ML estimates:

When MgZn12Cd4O17 (space group P63/mmc) is calculated with ML-r²SCAN, the hole density-of-states effective mass is 3.64 mₑ.
We ran ML-HSE on S replacing Ga in As7Ga8P (space group F-43m, no. 216) (remark: further charges may be stable) and found that its (+/0) level's depth below the conduction band minimum is 1.04 eV.